Provenance: each value below was estimated by a machine-learned model emulating the named method, and none was calculated or measured. Some random noise has been added.

Next is a layer of W(110) on a substrate of HfN(110) with 4.6e14 hydrogen atoms per square centimetre sandwiched between them (remark: not checked against measurements), where ML-r2SCAN puts the interfacial work of separation at 2.71 J/m^2.
The ML-r²SCAN+rVV10 value of the interfacial work of separation for the Sc(0001)-on-Ta-terminated Ta$_2$B(001) interface carrying 4.0 carbon atoms per square nanometre (remark: this method has passed no lab check, and failed one on pairs that react) is about 3.5 J/m^2.
The table lists the ML-r2SCAN separation energy per unit area (after relaxation, impurity kept on the side that minimizes the energy) for the Bi(0001)/YVO$_4$(100) interface after the addition of 1.62 ML of carbon (remark: not checked against measurements) as 0.1 J/m^2.
With the ML-r2SCAN functional, the relaxed interfacial work of separation for the interface between Nb(110) and BaO-terminated BaTiO$_3$(001) containing hydrogen at a coverage of 0.58 ML (remark: not checked against measurements) works out to 0.4 J/m^2.
ML-r²SCAN+rVV10 puts the work of separation (relaxed, with the impurity staying on whichever surface gives the lower energy) for the Pt(001)/TeO$_2$(101) interface after the addition of chlorine at 1/2 monolayer coverage (remark: this method failed a lab check: a work of adhesion's change between two substrates) at 0.3 J/m^2.
As for a layer of In(101) on a substrate of rock salt-type TaN(110) with 1.3e15 sulfur atoms per square centimetre sandwiched between them (remark: not checked against measurements), the impurity-modified work of separation with ML-r2SCAN comes out at 1.06 J/m^2.
ML-r²SCAN+rVV10 | Ir(111)/Pd$_2$Si(11$\bar{2}$1) with oxygen at an areal density of 7.5 nm^-2 between film and substrate (remark: this method has passed no lab check, and failed one on pairs that react) | separation energy per unit area (after relaxation, impurity kept on the side that minimizes the energy) | about 2.01 J/m^2
The ML-r²SCAN+rVV10 relaxed film-substrate work of separation for WO$_3$(010) covered first with nitrogen at 3/4 monolayer coverage and then with Re(0001) (remark: this method failed a lab check: a work of adhesion's change between two substrates) is 0.2 J/m^2.
Using ML-r2SCAN, we find that the relaxed separation work (lower of the values for leaving the impurity on the film or on the substrate) for Nb(110) on Ti-terminated Ti$_2$AlN(0001) with a sheet density of 6.5e14 boron atoms per cm² trapped beneath the film (remark: not checked against measurements) is about 5.4 J/m^2.
The ML-r2SCAN prediction for the work of separation (relaxed separated slabs minus the joined interface, per unit area, with the impurity on its preferred side) of Au(111) bonded to Pd-terminated PdCoO$_2$(0001) with 10.4 nitrogen atoms per square nanometre in between (remark: not checked against measurements) is about 0.1 J/m^2.
Checked the ML-r²SCAN+rVV10 work of adhesion (energy per area to part the interface into relaxed surfaces, leaving the impurity where the energy is lower) for an interface holding 0.29 ML of phosphorus between Mo(110) and rock salt-type TaN(001) (remark: this method has passed no lab check, and failed one on pairs that react) and got 2.54 J/m^2.
For the relaxed interfacial work of separation of Cr(110) bonded to α-cristobalite-type SiO$_2$(111) with 1.9 phosphorus atoms per square nanometre in between (remark: this method failed a lab check: a work of adhesion's change between two substrates), ML-r²SCAN+rVV10 yields 1.1 J/m^2.
The film-substrate work of separation (including relaxation, with the impurity remaining on the surface where it is more stable) that ML-r2SCAN assigns to a layer of CuPd(110) on a substrate of tetragonal zirconia-type HfO$_2$(101) with 5.6 atoms/nm² of carbon sandwiched between them (remark: not checked against measurements) is 0.7 J/m^2.
The predicted relaxed work of separation (impurity left on the energetically preferred surface) for the Ag(111)/NiGe(111) interface with chlorine at a dose of 4.9e14 cm^-2 (remark: this method has passed no lab check, and failed one on pairs that react), using ML-r²SCAN+rVV10, is 0.5 J/m^2.
For Fe(110) on NaCl(110) with silicon at 12.2 atoms per nm² trapped beneath the film (remark: not checked against measurements), the impurity-modified work of separation expected from ML-r2SCAN is 0.1 J/m^2.
